# ML estimates for possibly hypothetical materials

We ran ML-r2SCAN+rVV10 with HSE06 band edges on hexagonal K<sub>3</sub>As(0001) deposited on trigonal Ag<sub>2</sub>BaS<sub>2</sub>(0001) and found that its valence offset (film less substrate) is 1.14 eV.

When BaFeAsO in P63mc is calculated with ML-r2SCAN, the static dielectric constant is 16.1.

We ran ML-r2SCAN+rVV10 on amorphous Zr93Ti7 oxide (remark: a learned potential made the glass) and found that its Young's modulus is 140 GPa.

We ran ML-r2SCAN+rVV10 on the (201) surface of Tl3PbSb in C2/m and found that its work function is 3.75 eV.

When Al<sub>4</sub>Au<sub>2</sub>BiMg<sub>3</sub>Zn<sub>2</sub> in No. 71 is calculated with ML-r2SCAN, the bulk modulus is 73 GPa.

We ran ML-r2SCAN+rVV10 on As<sub>6</sub>O<sub>4</sub>Se<sub>5</sub>Te<sub>6</sub>Y<sub>4</sub> in No. 6 and found that its mean linear thermal expansion at 300 K is 12.4 ppm/K.

When Ge<sub>2</sub>Y<sub>3</sub> in No. 127 is calculated with ML-PBEsol, the resistivity at 300 K is 94 μΩ cm.

When an interstitial Li atom (Li<sub>i</sub>) in Ga<sub>4</sub>HgSb<sub>4</sub>Te in No. 160 is calculated with an ML model of the study of a defect (r2SCAN, against HSE06's band edges) (remark: further charges may be stable), the defect's formation energy in mid-gap, under the growth that favours it is 0.61 eV.

We ran ML-r2SCAN on a learned potential's paths on interstitial Cu (Cu<sub>i</sub>) diffusion in Cu<sub>3</sub>GaZn<sub>3</sub> in No. 65 (path: the easiest) and found that its migration barrier is 0.15 eV.

When Al<sub>9</sub>NaNi<sub>2</sub> in No. 191 is calculated with ML-r2SCAN, the predicted band gap is 0.00 eV.

When a-GeTeSe (atomic ratio Ge:Te:Se = 33:22:45) is calculated with ML-r2SCAN+rVV10 (remark: a learned potential made the glass), the Young's modulus is 18.5 GPa.

When amorphous Si43Al39Y18 oxide is calculated with ML-r2SCAN+rVV10 (remark: a learned potential made the glass), the Young's modulus is 96 GPa.